# Surrogate-model predictions (not simulated directly)

| Formula | Method | Remark | Work of interfacial separation [J m⁻²] |
|---|---|---|---|
| chalcopyrite AgAlTe2 (110)/tetragonal CuAl2 (101) interface | ML-r²SCAN+rVV10 | this method failed a lab check | 1.10 |
| hexagonal Sc2O2S (0001)/cubic PbTe (100) interface | ML-r²SCAN+rVV10 | this method failed a lab check | 0.37 |
| P63/mmc Ti2GaN(0001) on Pnma Sb2S3(101) | ML-r²SCAN+rVV10 | this method failed a lab check | 3.66 |
| cubic RuS2 (100)/cubic YMg (110) interface | ML-r²SCAN+rVV10 | this method failed a lab check | 2.87 |